Estimates for ideal, clean interfaces

fcc Cu(111)/trigonal BaMg2As2(0001) stack by ML-estimated r2SCAN+rVV10 (remark: this method failed a lab check: work of separation) => separation work 1.44 J/m^2
rhombohedral As(0001)/CsCl-type PrHg(111) stack by ML-estimated r2SCAN+rVV10 => separation work 1.84 J/m^2